At the ML-r2SCAN+rVV10 level, GdSeI [Pmmn] shows a first moment of the normalized phonon density of states of 105 cm⁻¹. At the ML-r2SCAN level, Mg4NbZn4Fe9Cu [Cmmm] shows a compressional wave velocity of 5.16 km/s. At the ML-r2SCAN+rVV10 shifted to the HSE06 gap level, Bi2CuScS5 [Cmc2_1] shows a long-wavelength birefringence of 0.141. At the ML-r2SCAN+rVV10 and r2SCAN level, K2Ca2Ce2Cu2Te7Se [P1] shows a vibrational frequency with the highest IR intensity of 147 cm⁻¹. At the ML-r2SCAN level, Cs2K3NaLaF9 [P-1] shows a hole effective mass along the c axis of 17.0 m₀. At the ML-r2SCAN+rVV10 level, SnH8C12BrN4Cl [C2/m] shows a predicted smallest valence-to-conduction band separation at the same k-point of 1.51 eV. According to ML-r2SCAN+U shifted to the HSE06 gap, CoY6O12 [R-3] has a refractive index n (λ = 589 nm) of 3.04. At the ML-r2SCAN level, SrNi2Hf9 [I41/amd] shows an absorptive part of the interband relative permittivity at 2 eV of 20.8.